Cs9AlSi2Sb3S13 (P-1) by ML-r2SCAN meta-GGA (remark: without LO-TO splitting) => highest optical phonon frequency at Γ 592 cm⁻¹
interface between K (110) and HfSiO4 (100) by ML-r2SCAN+rVV10 with HSE06 band edges => Schottky barrier to the conduction band 1.52 eV